Surrogate-model predictions

formula, symmetry, case, theory, result
4H-SiC, P63mc, Zn_C-V_C pair, surrogate HSE06, binding energy of the complex formed via Zn_C(-1) + v_C(+1) → Zn_C–v_C(0) 3.15 eV
monoclinic HfO2, -, nearest-neighbour pair of an extra Na atom between lattice sites and La occupying one Hf site, surrogate HSE06, binding energy (positive if they attract) (La_Hf(0) + Na_i(+1) → La_Hf–Na_i(+1)) 0.22 eV